In3O10S3Se10Sr27 (#14), (100) surface plane by ML-RPBE -> adsorption energy of C by RPBE 3.7 eV
AlBa3N3 (#14), (100) surface plane by an ML model of the study of adsorption in HSE06+D4 (starting from r2SCAN+rVV10's structures) -> adsorption energy of S by HSE06+D4 -2.3 eV
Ca2CdSe3 (#9), (010) surface plane by ML-RPBE -> adsorption energy of H by RPBE 1.4 eV
GeInSr (#62), (001) surface plane by an ML model of the study of adsorption in HSE06+D4 (starting from r2SCAN's structures) -> adsorption energy of S by HSE06+D4 -1.8 eV
Co2GeInY (#23), (010) surface plane by an ML model of the study of adsorption in HSE06+D4 (starting from r2SCAN's structures) -> adsorption energy of HCOO by HSE06+D4 -3.1 eV
Ca4GeO8Si (#11), (001) surface plane by an ML model of the study of adsorption in HSE06 (starting from r2SCAN's structures) -> adsorption energy of OH by HSE06 1.5 eV
Br6K3La (#5), (10-1) surface plane by ML-RPBE -> adsorption energy of OH by RPBE 1.4 eV
CGaNb2 (#194), (10-12) surface plane by an ML model of the study of adsorption in HSE06 (starting from r2SCAN's structures) -> adsorption energy of S by HSE06 -3.1 eV
Co11Ge5W4 (#166), (11-20) surface plane by ML-RPBE -> adsorption energy of H by RPBE -0.7 eV
Ag2GeInSr (#44), (100) surface plane by an ML model of the study of adsorption in HSE06+D4 (starting from r2SCAN's structures) -> adsorption energy of CO by HSE06+D4 -0.7 eV
N (#51), (100) surface plane by ML-RPBE -> adsorption energy of H by RPBE 1.4 eV
C7Pt2Ta8 (#164), (0001) surface plane by an ML model of the study of adsorption in HSE06+D4 (starting from r2SCAN+rVV10's structures) -> adsorption energy of H by HSE06+D4 -0.3 eV
Er2ZrS5 (Pnma), (001) surface by an ML model of the study of adsorption in HSE06+D4 (starting from r2SCAN's structures) -> adsorption energy of CO by HSE06+D4 -0.6 eV
BErFe2Ru2 (#35), (001) surface plane by ML-RPBE -> adsorption energy of N by RPBE -1.0 eV
SbScTe3 (#62), (001) surface plane by ML-RPBE -> adsorption energy of H by RPBE 1.2 eV
Hf6Ni5SbTi3 (#139), (102) surface plane by ML-RPBE -> adsorption energy of N by RPBE -2.7 eV
MgPd2Ga (P4/mmm), (112) surface by ML-BEEF-vdW, on RPBE's structures -> adsorption energy of H by BEEF-vdW -0.2 eV
BaLaMn4As2P2 (Fm-3m), (100) surface by ML-RPBE -> adsorption energy of OH by RPBE -1.2 eV
AlCNb2 (#143), (11-20) surface plane by ML-RPBE -> adsorption energy of H by RPBE -0.8 eV
KLaTh2Te4 (R-3m), (0001) surface by ML-r²SCAN -> adsorption energy of F by r2SCAN -2.3 eV
Al24Ti9Y4 (#12), (001) surface plane by ML-RPBE -> adsorption energy of CO by RPBE -1.5 eV
AsCu3O4 (#121), (102) surface plane by an ML model of the study of adsorption in HSE06+D4 (starting from r2SCAN's structures) -> adsorption energy of N by HSE06+D4 2.3 eV
Ba2Nb15O32 (#148), (0001) surface plane by ML-RPBE -> adsorption energy of OH by RPBE -1.4 eV
Ti3Au2N2 (R-3m), (20-25) surface by an ML model of the study of adsorption in HSE06 (starting from r2SCAN's structures) -> adsorption energy of O by HSE06 -1.2 eV
AuBa2CrCu2O13P2 (#6), (001) surface plane by ML-r²SCAN -> adsorption energy of O by r2SCAN 3.4 eV
Ir2MgN (#63), (010) surface plane by an ML model of the study of adsorption in HSE06 (starting from r2SCAN's structures) -> adsorption energy of CO by HSE06 -1.7 eV
NiSn6V2Zr3 (#156), (11-20) surface plane by ML-r²SCAN -> adsorption energy of NH3 by r2SCAN -1.3 eV
Ir8Mn (#139), (301) surface plane by ML-RPBE -> adsorption energy of S by RPBE -1.9 eV
AgPd4Zn15 (#123), (102) surface plane by an ML model of the study of adsorption in HSE06 (starting from r2SCAN's structures) -> adsorption energy of CO by HSE06 -0.6 eV
Ga8HfTa (#51), (103) surface plane by ML-RPBE -> adsorption energy of N by RPBE -0.9 eV
Fe3Ga (#194), (10-10) surface plane by ML-RPBE -> adsorption energy of HCOO by RPBE -1.1 eV
NPtIrAs2 (P4/nmm), (112) surface by ML-RPBE -> adsorption energy of H by RPBE -0.5 eV